* Ta8InCu4W3 (P-3m1): ML-r2SCAN C44 61.8 GPa
* O₄Pb₃Sr (P6̄2c, #190): ML-r2SCAN C44 20.2 GPa
* BaGaTm (P6̄2m, #189): ML-r2SCAN C44 23.7 GPa
* Ca₆Cu₄Ga₂Pd (P4/mmm, #123): ML-r2SCAN+rVV10 C44 25.4 GPa
* W3Fe3B (Fd-3m): ML-r2SCAN C44 133.3 GPa
* BN₅Sc₄ (Pca2₁, #29): ML-r2SCAN C44 112.8 GPa
* Ag₃Al₃Be₂Te₈ (P4̄, #81): ML-r2SCAN+rVV10 C44 25.0 GPa
* PScSb (Imma): ML-r2SCAN C44 37.7 GPa
* europium(II) hydride (Fm3̄m, #225): ML-r2SCAN C44 35.3 GPa
* Ba₅Bi₆Sc (C2/m, #12): ML-r2SCAN+rVV10 C44 19.3 GPa
* Ni₃O₂ (Cmcm, #63): ML-r2SCAN C44 56.9 GPa
* In₆Ir₅ (Immm, #71): ML-r2SCAN C44 73.4 GPa